Machine-learning estimates, not calculations

estimated HSE gives the (Be_La–F_i) defect complex in rhombohedral lanthanum aluminium oxide (space group R-3c) a complex binding energy (Be_La (q = +1) + F_i (q = 0) -> (Be_La-F_i) (q = +1), positive = bound) of 1.65 eV.
surrogate HSE gives C on O's site next to interstitial O in monoclinic ZrO2 (space group P21/c) a complex binding energy (C_O (q = +4) + O_i (q = -2) -> (C_O-O_i) (q = +2), positive = bound) of 4.17 eV.
estimated HSE gives Be on Si's site next to In on Si's site in HfSiO4 (space group I41/amd) a complex binding energy (Fermi level at the conduction band minimum, positive = bound) of -0.61 eV.
ML-predicted HSE gives interstitial C next to interstitial K in diamond cubic Si (space group Fd-3m) a complex binding energy (C_i (q = 0) + K_i (q = +1) -> (C_i-K_i) (q = +1), positive = bound) of 0.73 eV.
ML-HSE predicts that the (Sn_Zn–Fe_i) defect complex in zinc monoselenide has a complex binding energy (Sn_Zn (q = +2) + Fe_i (q = +1) -> (Sn_Zn-Fe_i) (q = +3), positive = bound) of -0.78 eV.
ML-HSE gives B on Hf's site next to Ca on Hf's site in monoclinic HfO2 (space group P21/c) a complex binding energy (B_Hf (q = -1) + Ca_Hf (q = 0) -> (B_Hf-Ca_Hf) (q = -1), positive = bound) of 1.63 eV.
ML-predicted HSE gives the (Cl_O–S_N) defect complex in sinoite (disilicon dinitride oxide) a complex binding energy (Cl_O (q = -1) + S_N (q = +1) -> (Cl_O-S_N) (q = 0), positive = bound) of 1.07 eV.
surrogate HSE predicts that the (Mg_Si–Se_O) defect complex in α-quartz silicon(IV) oxide (space group P3_221) has a complex binding energy (Mg_Si (q = -1) + Se_O (q = 0) -> (Mg_Si-Se_O) (q = -1), positive = bound) of 2.27 eV.
estimated HSE gives the (Mg_Sn–S_O) defect complex in α-tin(II) oxide (space group P4/nmm) a complex binding energy (Mg_Sn (q = 0) + S_O (q = 0) -> (Mg_Sn-S_O) (q = 0), positive = bound) of 0.12 eV.
ML-estimated HSE predicts that the (Sb_Si–V_C) defect complex in 4H-carborundum has a complex binding energy (Sb_Si (q = +1) + V_C (q = +1) -> (Sb_Si-V_C) (q = +2), positive = bound) of 0.95 eV.
ML-predicted HSE predicts that Fe on Si's site next to interstitial Li in β-Si3N4 (space group P63/m) has a complex binding energy (neutral defects, positive = bound) of 4.97 eV.
surrogate HSE predicts that the (La_Zn–Li_Zn) defect complex in indium gallium zinc oxide (space group P2/m) (ordered alloy structure) has a complex binding energy (Fermi level at the conduction band minimum, positive = bound) of 0.56 eV.
surrogate HSE predicts that a barium atom occupying a beryllium lattice site adjacent to interstitial vanadium in bromellite (beryllium monoxide) has a complex binding energy (Fermi level in the middle of the gap, positive = bound) of 0.73 eV.
surrogate HSE gives Hf on Y's site next to interstitial Li in cubic Y2O3 (space group Ia-3) a complex binding energy (neutral defects, positive = bound) of 0.47 eV.
surrogate HSE gives the (Hf_Al–K_Al) defect complex in theta-aluminum(III) oxide a complex binding energy (Fermi level in the middle of the gap, positive = bound) of 1.19 eV.
surrogate HSE gives the (C_Sn–Ti_Sn) defect complex in rutile tin(IV) oxide a complex binding energy (Fermi level at the valence band maximum, positive = bound) of 0.58 eV.